ZnP4O11 (space group P-1) by ML-r2SCAN shifted to the HSE06 gap -> onset of direct absorption at 1 per μm 7.81 eV
Bi2PN (space group P1) by ML-r2SCAN+rVV10 -> interband ε2 (5 eV) 9.3